Estimates, from a fitted model

# ML-estimated volume per atom [Å³]; ML-estimated Debye temperature Θ_D [K]; ML-estimated total thermal conductivity [W/(m K)]
TiNa2C3SN3 is 16.57, 280, 2.08
LuLiSiO4 is 11.37, 500, 4.02
H2C4NClO3 is 11.93, 260, 2.53
TmNi3.95Pd0.05Si is 13.35, 390, 20.2
MgH34I22O12F12 is 18.32, 160, 0.89
Na2Ca3P2Cl4O7 is 16.31, 380, 1.81
MnLiAsO4 is 11.60, 470, 2.95
CsGaBr4 [P21/c] is 37.3, 110, 0.471